# Predictions of a model fitted to DFT

Formula & Symmetry & Functional & Predicted band gap [eV] \\
\hline
orthorhombic Cr2B9P13 & Amm2 & ML-DFT-HSE06 & 0.54 \\
monoclinic GaAgP2S6 & C2 & ML-DFT-HSE06 & 2.08 \\